Mg₆Pt₂Cu (P-3m1, no. 164)
functional: ML-r2SCAN
imaginary part of the dielectric constant due to interband transitions at 1.25 eV: 17.3

FrSbTe₂ (R-3m, no. 166)
functional: ML-r2SCAN and r2SCAN+rVV10
real part of the refractive index: 3.46

Sc3Ni2Al3 (P-62m)
functional: ML-r2SCAN
crystallographic density D_x: 4.06 g cm⁻³

CoGe₄ (Cmmm, no. 65)
functional: ML-r2SCAN
imaginary part of the dielectric constant due to interband transitions at 0.5 eV: 41.1